Surrogate-model predictions for materials that may not exist (not calculations).

Ca₃Ir₃N₅ (space group P1̄, triclinic) was studied in ML-r2SCAN, where its incompressibility K equals 122 GPa.
Within ML-r2SCAN, WPt₆In (space group P4/mmm, tetragonal) is found to have an incompressibility K of 246 GPa.
Within ML-r2SCAN, BeCo3Pd2Ru (space group P-3m1) is found to have an incompressibility K of 190 GPa.
Within ML-r2SCAN, Ba₂ScV₄Ga₃ (space group P4̄m2, tetragonal) is found to have an incompressibility K of 51 GPa.
Within ML-r2SCAN, BaY₂Zn₃ (space group P4/mmm, tetragonal) is found to have an incompressibility K of 46 GPa.
Within ML-r2SCAN+U, Rb₂FeF₄ (space group I4/mmm, tetragonal) is found to have an incompressibility K of 44 GPa.
BaPdZn (space group P6̄m2, hexagonal) was studied in ML-r2SCAN, where its incompressibility K equals 45 GPa.
Ta₂CoP (space group P2₁/m, monoclinic) was studied in ML-r2SCAN, where its incompressibility K equals 250 GPa.
Within ML-r2SCAN+rVV10, C₄H₁₀ClNO₃ (space group P2₁, monoclinic) is found to have an incompressibility K of 16 GPa.
YZnIn₄GaRu (space group R3, rhombohedral) was studied in ML-r2SCAN, where its incompressibility K equals 75 GPa.
Zr₂CN (space group Fd3̄m, cubic) was studied in ML-r2SCAN, where its incompressibility K equals 245 GPa.
Within ML-r2SCAN+rVV10, DyNiP (space group P6₃/mmc, hexagonal) is found to have an incompressibility K of 131 GPa.
Within ML-r2SCAN, Mg₄AlGaO₁₂ (space group P321, trigonal) is found to have an incompressibility K of 151 GPa.
Ag₂AuCoSe₄ (space group I4̄2m, tetragonal) was studied in ML-r2SCAN+rVV10, where its incompressibility K equals 61 GPa.
InGaRh₂O₆ (space group P1, triclinic) was studied in ML-r2SCAN, where its incompressibility K equals 213 GPa.
Within ML-r2SCAN, SmFe₂B₂C (space group I4/mmm, tetragonal) is found to have an incompressibility K of 166 GPa.
Within ML-r2SCAN, CaLa2In3SiBi2 (space group C2/m) is found to have an incompressibility K of 48 GPa.
Within ML-r2SCAN, RbSnSe2F (space group P4/nmm) is found to have an incompressibility K of 28 GPa.
Within ML-r2SCAN, RuIr₂Ga₄ (space group I4/mmm, tetragonal) is found to have an incompressibility K of 202 GPa.
NdCuSc (space group Pmc21) was studied in ML-r2SCAN, where its incompressibility K equals 61 GPa.
Within ML-r2SCAN, Sr3Ir3Zn (space group Cmcm) is found to have an incompressibility K of 76 GPa.
BaPd₂Sn₅ (space group Immm, orthorhombic) was studied in ML-r2SCAN, where its incompressibility K equals 63 GPa.
Within ML-r2SCAN, BaNbF7 (space group Pa-3) is found to have an incompressibility K of 51 GPa.
Within ML-r2SCAN+rVV10, Rb₆TaTi₂Br₁₈ (space group P1̄, triclinic) is found to have an incompressibility K of 14 GPa.
Within ML-r2SCAN, Hf₂CrPt₉ (space group P4/mmm, tetragonal) is found to have an incompressibility K of 243 GPa.
Within ML-r2SCAN, Pr₂FeGe₂ (space group R3̄, rhombohedral) is found to have an incompressibility K of 71 GPa.
Be₂WSiN₄ (space group P422, tetragonal) was studied in ML-r2SCAN, where its incompressibility K equals 267 GPa.
AlAg₂Zn₂ (space group I4/mmm, tetragonal) was studied in ML-r2SCAN, where its incompressibility K equals 97 GPa.
Within ML-r2SCAN, Pt5AlSb (space group P4/mmm) is found to have an incompressibility K of 207 GPa.
Within ML-r2SCAN+rVV10, SrY₄Se₅ (space group Cm, monoclinic) is found to have an incompressibility K of 73 GPa.
Within ML-r2SCAN, Chevrel-phase PrMo₆S₈ is found to have an incompressibility K of 89 GPa.
Within ML-r2SCAN, ZrNbFe₂Ru₄Rh₂₀ (space group P4/mmm, tetragonal) is found to have an incompressibility K of 271 GPa.